Crystal; Functional; Remark; Density ρ [g/cm^3]
a-Ge₄₁As₂₅Sn₁₈Se₁₆; ML-r2SCAN+rVV10; a learned potential made the glass; 5.40